Properties predicted by machine learning for real and hypothetical materials:

Calculations on a Ca0.5Ba0.5GeO3/AgSb0.25Ta0.75O3 heterostructure grown on KTaO3(001) with an ML model of a dielectric-dependent hybrid + SOC (remark: this method failed a lab check) yield a hole barrier from Ba0.5Ca0.5GeO3 into AgTa0.75Sb0.25O3 of -0.20 eV.

Calculations on a BiSc0.25Al0.75O3/CaGeO3 heterostructure grown on NdScO3(001) with an ML model of a dielectric-dependent hybrid + SOC (remark: this method failed a lab check) yield a hole barrier from BiAl0.75Sc0.25O3 into CaGeO3 of 0.80 eV.

With an ML model of a dielectric-dependent hybrid + SOC, we obtain for a β-Ga2O3/β-In0.5Al0.5GaO3 heterostructure grown on β-Al1.5Ga0.5O3(010) (remark: this method failed a lab check) a hole barrier from β-Ga2O3 into β-Al0.5In0.5GaO3 of -0.30 eV.

Calculations on La0.5Y0.5Al0.75In0.25O3/KNb0.5Sb0.5O3 on YScO3(001) with an ML model of a dielectric-dependent hybrid + SOC (remark: this method failed a lab check) yield a hole barrier from La0.5Y0.5Al0.75In0.25O3 into KNb0.5Sb0.5O3 of 0.10 eV.

Calculations on a β-Ga1.5In0.5O3/β-Al1.25In0.5Ga0.25O3 heterostructure grown on β-AlIn0.5Ga0.5O3(−201) with an ML model of a dielectric-dependent hybrid + SOC (remark: this method failed a lab check) yield a hole barrier from β-In0.5Ga1.5O3 into β-Al1.25In0.5Ga0.25O3 of 0.26 eV.

With an ML model of a dielectric-dependent hybrid + SOC, we obtain for a SrHf0.5Zr0.5O3/AgTaO3 heterostructure grown on SrTiO3(001) (remark: this method failed a lab check) a hole barrier from SrZr0.5Hf0.5O3 into AgTaO3 of -1.00 eV.

Calculations on a β-Al1.25In0.5Ga0.25O3/β-AlGa0.5In0.5O3 heterostructure grown on β-Al0.5Ga1.5O3(001) with an ML model of a dielectric-dependent hybrid + SOC (remark: this method failed a lab check) yield a hole barrier from β-Al1.25In0.5Ga0.25O3 into β-AlIn0.5Ga0.5O3 of -0.15 eV.

With an ML model of a dielectric-dependent hybrid + SOC, we obtain for an Y0.5La0.5ScO3/LaScO3 heterostructure grown on KNbO3(001) (remark: this method failed a lab check) a hole barrier from La0.5Y0.5ScO3 into LaScO3 of -0.05 eV.

With an ML model of a dielectric-dependent hybrid + SOC, we obtain for a β-Ga1.25Al0.75O3/β-In0.5Al0.5GaO3 heterostructure grown on β-Al1.25In0.5Ga0.25O3(−201) (remark: this method failed a lab check) a hole barrier from β-Al0.75Ga1.25O3 into β-Al0.5In0.5GaO3 of -0.46 eV.

With an ML model of a dielectric-dependent hybrid + SOC, we obtain for a Pb0.5Ba0.5TiO3/KTaO3 heterostructure grown on NdScO3(001) (remark: this method failed a lab check) a hole barrier from Ba0.5Pb0.5TiO3 into KTaO3 of 0.83 eV.

With an ML model of a dielectric-dependent hybrid + SOC, we obtain for a PbTiO3/KSb0.25Ta0.75O3 heterostructure grown on NdGaO3(001) (remark: this method failed a lab check) a hole barrier from PbTiO3 into KTa0.75Sb0.25O3 of 1.68 eV.

With an ML model of a dielectric-dependent hybrid + SOC, we obtain for a β-Ga1.75In0.25O3/β-In0.5Al1.5O3 heterostructure grown on β-Al0.5In0.5GaO3(010) (remark: this method failed a lab check) a hole barrier from β-In0.25Ga1.75O3 into β-Al1.5In0.5O3 of 0.22 eV.

With an ML model of a dielectric-dependent hybrid + SOC, we obtain for a SrSnO3/KTaO3 heterostructure grown on KNb0.75Sb0.25O3(001) (remark: this method failed a lab check) a hole barrier from SrSnO3 into KTaO3 of -0.46 eV.

Calculations on a Ba0.5Ca0.5Hf0.25Sn0.75O3/LaScO3 heterostructure grown on NdScO3(001) with an ML model of a dielectric-dependent hybrid + SOC (remark: this method failed a lab check) yield a hole barrier from Ba0.5Ca0.5Hf0.25Sn0.75O3 into LaScO3 of -0.76 eV.

Calculations on a β-Ga1.25Al0.75O3/β-In0.25Al0.75GaO3 heterostructure grown on β-In0.5Ga1.5O3(001) with an ML model of a dielectric-dependent hybrid + SOC (remark: this method failed a lab check) yield a hole barrier from β-Al0.75Ga1.25O3 into β-Al0.75In0.25GaO3 of 0.03 eV.

Calculations on a La0.5Bi0.5Ga0.25Sc0.75O3/Pb0.5Sr0.5HfO3 heterostructure grown on PbSnO3(001) with an ML model of a dielectric-dependent hybrid + SOC (remark: this method failed a lab check) yield a hole barrier from La0.5Bi0.5Ga0.25Sc0.75O3 into Sr0.5Pb0.5HfO3 of -0.15 eV.

Calculations on a NaNbO3/KSb0.5Nb0.5O3 heterostructure grown on KNbO3(001) with an ML model of a dielectric-dependent hybrid + SOC (remark: this method failed a lab check) yield a hole barrier from NaNbO3 into KNb0.5Sb0.5O3 of 0.43 eV.

Calculations on a Pb0.5Sr0.5SnO3/NaSb0.25Nb0.75O3 heterostructure grown on K0.5Na0.5TaO3(001) with an ML model of a dielectric-dependent hybrid + SOC (remark: this method failed a lab check) yield a hole barrier from Sr0.5Pb0.5SnO3 into NaNb0.75Sb0.25O3 of 0.81 eV.

Calculations on a β-Ga1.25Al0.75O3/β-Al0.5In0.25Ga1.25O3 heterostructure grown on β-Ga2O3(−201) with an ML model of a dielectric-dependent hybrid + SOC (remark: this method failed a lab check) yield a hole barrier from β-Al0.75Ga1.25O3 into β-Al0.5In0.25Ga1.25O3 of -0.26 eV.

With an ML model of a dielectric-dependent hybrid + SOC, we obtain for a β-Ga1.5Al0.5O3/β-In0.5Al0.5GaO3 heterostructure grown on β-Al0.25Ga1.75O3(001) (remark: this method failed a lab check) a hole barrier from β-Al0.5Ga1.5O3 into β-Al0.5In0.5GaO3 of -0.24 eV.

With an ML model of a dielectric-dependent hybrid + SOC, we obtain for KTa0.5Nb0.5O3/BiYO3 on NaNbO3(001) (remark: this method failed a lab check) a hole barrier from KTa0.5Nb0.5O3 into BiYO3 of -1.29 eV.

Calculations on a K0.5Na0.5Ta0.5Nb0.5O3/AgTaO3 heterostructure grown on SrTiO3(001) with an ML model of a dielectric-dependent hybrid + SOC (remark: this method failed a lab check) yield a hole barrier from K0.5Na0.5Ta0.5Nb0.5O3 into AgTaO3 of -0.70 eV.

Calculations on β-In0.25Ga1.75O3/β-AlIn0.25Ga0.75O3 on β-Ga2O3(−201) with an ML model of a dielectric-dependent hybrid + SOC (remark: this method failed a lab check) yield a hole barrier from β-In0.25Ga1.75O3 into β-AlIn0.25Ga0.75O3 of 0.20 eV.

With an ML model of a dielectric-dependent hybrid + SOC, we obtain for a Ba0.5Ca0.5Zr0.5Hf0.5O3/BiLu0.75Sc0.25O3 heterostructure grown on SrHf0.5Ti0.5O3(001) (remark: this method failed a lab check) a hole barrier from Ba0.5Ca0.5Zr0.5Hf0.5O3 into BiSc0.25Lu0.75O3 of -1.46 eV.